Machine-learning estimates for materials that may not exist (not first-principles results):

When rhombohedral N1 Sb1 Ti6 in R3̄ is calculated with ML-r²SCAN, the modulus of elasticity in tension is 188 GPa.
When rhombohedral Ag3 As2 Na2 Rb1 in R3̄m is calculated with ML-r²SCAN+rVV10, the modulus of elasticity in tension is 45.9 GPa.
When cubic Be23 Bi1 La6 in Fm3̄m is calculated with ML-r²SCAN, the modulus of elasticity in tension is 141 GPa.
When hexagonal As4 Mg1 Mn6 in P6̄m2 is calculated with ML-r²SCAN, the modulus of elasticity in tension is 102 GPa.
When rhombohedral Mo4 Nb1 in R3̄m is calculated with ML-r²SCAN, the modulus of elasticity in tension is 297 GPa.
We ran ML-r²SCAN+rVV10 on Y2VSb4 in P-4m2 and found that its modulus of elasticity in tension is 93 GPa.
We ran ML-GGA-PBEsol on orthorhombic Co1 In1 V1 in Cmcm and found that its modulus of elasticity in tension is 152 GPa.
When Hf5Mg7Ag14Pd6 in C2/m is calculated with ML-r²SCAN, the modulus of elasticity in tension is 100 GPa.
We ran ML-r²SCAN on Ce5AuSb3 in P63/mcm and found that its modulus of elasticity in tension is 79 GPa.
We ran ML-r²SCAN+U on Ni2ZrO4 in Pmm2 and found that its modulus of elasticity in tension is 191 GPa.
We ran ML-r²SCAN+U+rVV10 on triclinic MnO(OH)·H₂O in P1 and found that its modulus of elasticity in tension is 86 GPa.
We ran ML-r²SCAN+rVV10 on Mn12In5Ru10 in P3 and found that its modulus of elasticity in tension is 171 GPa.
When triclinic B1 C5 Nb2 Sc6 in P1 is calculated with ML-r²SCAN, the modulus of elasticity in tension is 226 GPa.
When Ta2Ti4Zn5Mo2 in I4/mmm is calculated with ML-r²SCAN, the modulus of elasticity in tension is 182 GPa.
When monoclinic Ga3 Si1 in C2/m is calculated with ML-r²SCAN, the modulus of elasticity in tension is 63 GPa.
When tetragonal In1 Na2 Sc1 Te4 in I4̄ is calculated with ML-r²SCAN+rVV10, the modulus of elasticity in tension is 12.7 GPa.
We ran ML-GGA-PBEsol on Sc2S3 in P21/m and found that its modulus of elasticity in tension is 82 GPa.
We ran ML-r²SCAN+rVV10 on La6OP2Se3 in C2/m and found that its modulus of elasticity in tension is 111 GPa.
When hexagonal Co2 Rh3 Si1 Zr3 in P6̄2m is calculated with ML-r²SCAN, the modulus of elasticity in tension is 207 GPa.
When monoclinic Mn1 S4 Se2 Ta2 in Pc is calculated with ML-r²SCAN, the modulus of elasticity in tension is 60 GPa.
When Bi3Mn2C4 in R-3m is calculated with ML-r²SCAN, the modulus of elasticity in tension is 62 GPa.
When La3SbO3 in C2/m is calculated with ML-r²SCAN, the modulus of elasticity in tension is 94 GPa.
We ran ML-r²SCAN+rVV10 on tetragonal O8 Sn1 Ta2 Zn1 in I4̄m2 and found that its modulus of elasticity in tension is 198 GPa.
We ran ML-r²SCAN on CuPd2Si2 in P4/mmm and found that its modulus of elasticity in tension is 101 GPa.